ML estimates for real and hypothetical materials.

| formula | symmetry | system | theory | remark | ionization potential [eV] |
|---|---|---|---|---|---|
| ferrous iodide | C2/m, #12 | (151) slab, from the bulk band edges | ML-HSE | - | 6.18 |
| Ca₂GeS₄ | P2₁/c, #14 | (010) slab, from the bulk band edges | ML-HSE | - | 6.46 |
| orthoferrite TbFeO₃ | - | (210) slab, from the bulk band edges | ML-r2SCAN+U | 4f levels left out | 6.40 |
| SrCaMgP2 | Cmc21 | (100) surface, from the bulk band edges | ML-HSE | - | 4.16 |